# Predictions of a model fitted to DFT for real and hypothetical materials

| Crystal | Space group | System | Method | Remark | Result |
|---|---|---|---|---|---|
| HoCrB4 | Pbam | - | ML-DFT-r2SCAN | - | smallest principal plasma frequency 0.63 eV |
| Ca2BiZnO5 | Cmc21 | - | ML-DFT-r2SCAN | - | unscreened plasma energy of the conduction electrons 1.66 eV |
| C20H18N2O2S2 | P-1 | - | ML-r2SCAN+rVV10 shifted to the HSE06 gap | - | ideal solar cell efficiency for a 0.5 μm thick absorber with direct absorption only 0.6 % |
| Ga2Te5 | Cmc21 | promethium-on-tellurium substitution (PmTe), in the growth that favours it most | ML-r2SCAN+rVV10 with HSE06 band edges | further charges may be stable | charge-state 0 formation energy (EF at the VB maximum) 2.24 eV |
| Al9Mn2 | C2/m | - | ML-DFT-r2SCAN | - | product of resistivity and electron mean free path along the most favourable axis 22.1 ×10⁻¹⁶ Ω m² |
| Ca8As5Cl | I-4 | at 300 K | ML-DFT-r2SCAN | - | median vg (heat carriers) 2.35 km/s |
| tetragonal Ag2BaGeS4(001)/rhombohedral InF3(0001) interface | - | - | ML-r2SCAN+rVV10 | - | smallest cross-interface atomic separation 2.36 Å |
| NiPt2AuO6 | Cmmm | - | ML-DFT-r2SCAN | - | ε2^inter(2 eV) 4.08 |
| CaHfNb2Zn2Ge2 | Pm | - | ML-DFT-r2SCAN | - | E-modulus 173 GPa |
| WRbSbO6 | Ima2 | - | ML-r2SCAN shifted to the HSE06 gap | - | birefringence Δn at long wavelengths 0.039 |
| Bi5AgSe8 | F-43m | - | ML-r2SCAN+rVV10 | - | energy spacing of the two uppermost valence bands 0.001 eV |
| ZrY3O7 | C2221 | - | ML-DFT-r2SCAN | - | crystallographic density Dx 5.22 g/cm3 |
| Zn3AuCa2 | P-1 | - | ML-DFT-r2SCAN | - | smallest principal plasma frequency 3.84 eV |
| C16F26N2Se2 | P-1 | - | ML-r2SCAN with spin–orbit coupling | - | coefficient α of the SOC-induced valence-band spin splitting 0.0000 eV Å |
| (001) HgMgS2 surface | P-4m2 | from the bulk band edges | ML-DFT-HSE06 | - | CBM depth below vacuum 4.41 eV |
| Pd3MnSrO8 | R-3m | - | ML-r2SCAN+U and HSE06 | - | double refraction 0.804 |